Estimates for ideal, clean interfaces

formula & theory & remark & work of separation [J/m²] \\
\hline
cubic BaF$_{2}$(110) with an orthorhombic CaCl$_{2}$(110) overlayer & surrogate r2SCAN+rVV10 & - & 0.4 \\
tetragonal Ag$_{2}$BaGeS$_{4}$(110) with a trigonal CaZn$_{2}$P$_{2}$(0001) overlayer & surrogate r2SCAN+rVV10 & - & 0.8 \\
I4/mmm Ba2HfS4(001) on P21/m HfS3(001) & surrogate r2SCAN+rVV10 & - & 0.3 \\
cubic GaAs(110) with a bcc Mo(100) overlayer & surrogate r2SCAN+rVV10 & this method failed a lab check: work of separation & 2.9 \\
tetragonal BiOF(001) with a cubic ZnS(100) overlayer & surrogate r2SCAN+rVV10 & - & 0.6 \\
cubic ZnSe$_{2}$(110) with a fcc Ni(100) overlayer & surrogate r2SCAN+rVV10 & this method failed a lab check: work of separation & 2.5 \\
P63/mmc Zn(0001) on Pmmn Cu3Al(100) & surrogate r2SCAN+rVV10 & - & 2.3 \\
γ′-Cu$_{3}$Al(100) with a tetragonal TiAl(101) overlayer & surrogate r2SCAN+rVV10 & - & 3.3 \\